Values estimated by a neural network (not first-principles results).

[ML-DFT (r2SCAN)] largely disordered LaBa/ZrO2, with 2 interfacial O atoms per nm² (remark: a learned potential made the glass; this method failed a lab check): WF_eff = 3.45 eV
[ML-DFT (r2SCAN)] GaLa on amorphous HfO2 with 7 O/nm² between them (remark: a learned potential made the glass; this method failed a lab check): WF_eff = 3.45 eV
[ML-DFT (r2SCAN)] crystalline Co3La/HfO2, with 2 interfacial O atoms per nm² (remark: a learned potential made the glass; this method failed a lab check): WF_eff = 3.61 eV
[ML-DFT (r2SCAN)] crystalline Ru3NbN4 on amorphous HfSiO4 (remark: a learned potential made the glass; this method failed a lab check): WF_eff = 4.43 eV
[ML-DFT (r2SCAN)] crystalline Ti3MnC4 on amorphous Al2O3 with 4.5 O/nm² between them (remark: a learned potential made the glass; this method failed a lab check): WF_eff = 3.93 eV
[ML-DFT (r2SCAN)] WSi3 on amorphous ZrO2 with 4.5 O/nm² between them (remark: a learned potential made the glass; this method failed a lab check): WF_eff = 3.97 eV
[ML-DFT (r2SCAN)] AgY/ZrO2, with 4.5 interfacial O atoms per nm² (remark: a learned potential made the glass; this method failed a lab check): WF_eff = 3.49 eV
[ML-DFT (r2SCAN)] crystalline Ru3LaC4 on amorphous Al2O3 with 2 O/nm² between them (remark: a learned potential made the glass; this method failed a lab check): WF_eff = 3.88 eV
[ML-DFT (r2SCAN)] Au3Ta/HfO2, with 4.5 interfacial O atoms per nm² (remark: a learned potential made the glass; this method failed a lab check): WF_eff = 5.02 eV
[ML-DFT (r2SCAN)] CoMo/ZrO2, with 4.5 interfacial O atoms per nm² (remark: a learned potential made the glass; this method failed a lab check): WF_eff = 4.48 eV
[ML-DFT (r2SCAN)] Nb3Pt/HfO2 (remark: a learned potential made the glass; this method failed a lab check): WF_eff = 3.82 eV
[ML-DFT (r2SCAN)] largely disordered AlV/Al2O3, with 4.5 interfacial O atoms per nm² (remark: a learned potential made the glass; this method failed a lab check): WF_eff = 3.85 eV
[ML-DFT (r2SCAN)] CdRu/SiO2 (remark: a learned potential made the glass; this method failed a lab check): WF_eff = 3.75 eV
[ML-DFT (r2SCAN)] Re3Ta on amorphous HfSiO4 with 7 O/nm² between them (remark: a learned potential made the glass; this method failed a lab check): WF_eff = 4.89 eV
[ML-DFT (r2SCAN)] largely disordered BeZr/Al2O3 (remark: a learned potential made the glass; this method failed a lab check): WF_eff = 3.58 eV
[ML-DFT (r2SCAN)] crystalline AlV on amorphous HfO2 with 2 O/nm² between them (remark: a learned potential made the glass; this method failed a lab check): WF_eff = 3.83 eV
[ML-DFT (r2SCAN)] Ag3In on amorphous Al2O3 (remark: a learned potential made the glass; this method failed a lab check): WF_eff = 4.02 eV
[ML-DFT (r2SCAN)] Mn3Co/SiO2 (remark: a learned potential made the glass; this method failed a lab check): WF_eff = 4.29 eV
[ML-DFT (r2SCAN)] Fe3Mg/ZrO2 (remark: a learned potential made the glass; this method failed a lab check): WF_eff = 3.64 eV
[ML-DFT (r2SCAN)] largely disordered Ta3Ba/SiO2 (remark: a learned potential made the glass; this method failed a lab check): WF_eff = 2.85 eV
[ML-DFT (r2SCAN)] crystalline Ba3Ti/ZrO2 (remark: a learned potential made the glass; this method failed a lab check): WF_eff = 3.51 eV
[ML-DFT (r2SCAN)] largely disordered Pb3Ru on amorphous Al2O3 (remark: a learned potential made the glass; this method failed a lab check): WF_eff = 4.03 eV
[ML-DFT (r2SCAN)] Ca3Mn/HfO2, with 7 interfacial O atoms per nm² (remark: a learned potential made the glass; this method failed a lab check): WF_eff = 3.33 eV
[ML-DFT (r2SCAN)] largely disordered BaMo/HfO2, with 7 interfacial O atoms per nm² (remark: a learned potential made the glass; this method failed a lab check): WF_eff = 3.25 eV